Provenance: each value below was estimated by a machine-learned model emulating the named method, and none was calculated or measured. Some random noise has been added.

The ML-HSE06 prediction for the defect-pair binding energy of a complex of Te substituting for O and Ba on the Zn sublattice at nearest-neighbour separation in wurtzite ZnO (remark: all defects neutral) is 0.0 eV.
In this work, the binding energy for the first-neighbour pair formed by As at a site normally held by C and interstitial Ag in C (remark: all defects neutral) at the ML-HSE06 level is 1.41 eV.
Next is a defect pair in rhombohedral LaAlO3 with Br substituting for O next to a vacant La site, where ML-HSE06 puts the pair binding strength (energy by which the neutral pair lies below its separate neutral constituents) at 6.20 eV.
In this work, the binding energy for a pair of adjacent defects in rock-salt MgO comprising Ge substituting for Mg and substitutional Ti on the Mg site (remark: all defects neutral) at the ML-HSE06 level is 1.6 eV.
Note that the ML-HSE06 binding energy (separated minus paired, all defects neutral) for a single Br atom replacing O immediately neighbouring a single W atom replacing Al in LaAlO3 is -0.02 eV.
For the Bi-on-N substitution in the first coordination shell of one vanadium atom in place of a host Ga atom in GaN (P63mc), the complex binding energy (sum of the two neutral formation energies minus that of the neutral pair) expected from ML-HSE06 is 0.9 eV.
Evaluating the pairwise binding energy for one Si atom in place of a host Se atom and a single Cr atom replacing W in adjacent positions in the bulk 2H-WSe2 lattice (remark: all defects neutral) with ML-HSE06 gives 0.6 eV.
The ML-HSE06 data give the pair binding strength (energy by which the neutral pair lies below its separate neutral constituents) for an interstitial vanadium atom directly beside a single O interstitial in rutile TiO2 as 3.14 eV.
As for ZnTe containing one O atom in an interstitial position and substitutional Bi on the Zn site as nearest neighbours, the pair dissociation energy (energy needed to split the neutral pair into isolated neutral defects) with ML-HSE06 comes out at about 2.3 eV.
System: an extra S atom between lattice sites as a nearest neighbour of substitutional C on the Cu site in cuprite Cu2O; functional: ML-HSE06; binding energy (energy released when two neutral defects form a neutral pair): 1.2 eV.
For reference, the ML-HSE06 complex binding energy (sum of the two neutral formation energies minus that of the neutral pair) for a pair of adjacent defects in GeO2 (P42/mnm) comprising Au occupying one Ge site and Cl at an interstitial site is 0.7 eV.
At the ML-HSE06 level, the defect-pair binding energy for Zr at an interstitial site with the Cl_C substitutional defect as its nearest neighbour in SiC (F-43m) (remark: all defects neutral) is 1.37 eV.
This section concerns Cu substituting for Ce directly beside the Y_Ce substitutional defect in CeO2 (Fm-3m) (remark: all defects neutral), whose pair binding energy in ML-HSE06 is about 0.54 eV.
ML-HSE06 | Sc substituting for W adjacent to Si at a site normally held by W in monolayer WSe2 (remark: all defects neutral) | defect-pair binding energy | 0.77 eV
